# Properties predicted by machine learning for known or invented materials (not first-principles results)

an ML model of the study of a defect (r²SCAN, against HSE06's band edges) predicts that F on S's site in MgBe2S3 (Cc) (remark: further charges may be stable) has a defect formation enthalpy at mid-gap E$_{F}$ under the growth conditions most favourable to the defect of 0.8 eV.
ML-r²SCAN+U gives TaCrO$_{4}$ (P2$_{1}$, #4) (at 300 kelvin) a lattice thermal conductivity κ$_{pure}$ of isotopically pure material of 13 W m⁻¹ K⁻¹.
ML-HSE06+SOC gives In0.375Ga0.625As0.0625Sb0.9375/In0.3125Ga0.6875As0.25Sb0.75 on InAs(110) (remark: this method failed a lab check) a VBM of the first layer relative to the second layer of 0.2 eV.
ML-r²SCAN predicts that Bi$_{2}$MnTi$_{6}$ (P-62m, #189) has a plasma frequency of 1.7 eV.
ML-r²SCAN+rVV10 gives bilayer MgB2S6 (remark: this method failed a lab check) a separation work of 0.25 J m⁻².
ML-HSE06 predicts that HfLa$_{2}$SrO$_{6}$ (R3, #146) has a static dielectric constant of 20.
ML-HSE06+SOC gives InAs/In0.3125Al0.6875As on GaSb(001) (remark: this method failed a lab check) a CBM of the second layer relative to the first layer of 0.9 eV.
ML-r²SCAN gives amorphous Si75Sr17Sc8 oxynitride with 32% N (remark: a learned potential made the glass) a ΔE$_{f}$ of -2.4 eV/atom.
ML-r²SCAN predicts that amorphous Fe–Ti–B (84 at.% Fe, 4 at.% Ti and 12 at.% B) (remark: a learned potential made the glass; the modulus is about 15% above a fully relaxed glass's) has an elastic modulus of 154 GPa.
ML-HSE06 gives Rh on Al's site in Al12O17 (Cm) (remark: further charges may be stable) a (-/0) CTL above the VBM of 2.3 eV.
ML-r²SCAN predicts that the (30-31) surface of BaIr2In3 (P6/mmm) has a specific surface energy of 0.9 J m⁻².
ML-r²SCAN+rVV10 gives C$_{2}$H$_{4}$ONF (P-1, #2) a CBM effective mass of 4 m0.